Estimates, from a fitted model

For each compound: ML-estimated highest phonon frequency ω_max [wavenumbers]; ML-estimated Debye temperature [K]; ML-estimated modulus of rigidity [GPa]
P-1 CsGeS3, 470 150 6.9
MgTa2AsO5, 780 400 73
MgSeTe4, 220 190 17.2
Cs2H2SeBr4N2, 2000 120 4.68
SmZnBi2PO4, 840 230 27.7
Pr0.4LiLa0.6W2O8, 940 320 37.0
Ta5FeGe3, 310 340 99
DyNiClO3, 760 340 41.3
thallium iron selenide (TlFe3Se3), 280 180 15.6
LaCrTeO6, 720 440 60
BaSm2SiO6, 880 410 61
lithium tetrahydridogallate (P21/c), 1900 300 7.6
europium iron chloride (EuFe2Cl9), 380 180 8.1
Cs2LiMn(ZrO)6, 570 340 56
praseodymium magnesium phosphide (Pr2Mg9P8), 350 410 40.1
barium sodium sulfide (Ba2NaS8), 510 230 14.0